amorphous Al0.45Hf0.4Ge0.15O1.775 by ML-r2SCAN+rVV10 (remark: a learned potential made the glass) -> density ρ 6.3 g/cm3
amorphous Zn0.84Sn0.16O1.16 by ML-r2SCAN+rVV10 (remark: a learned potential made the glass) -> density ρ 5.8 g/cm3
amorphous Lu39Te39Zr22 by ML-r2SCAN+rVV10 (remark: a learned potential made the glass) -> density ρ 8.7 g/cm3
amorphous Si85Y11Al4 oxynitride with 39% N by ML-r2SCAN+rVV10 (remark: a learned potential made the glass) -> density ρ 3.0 g/cm3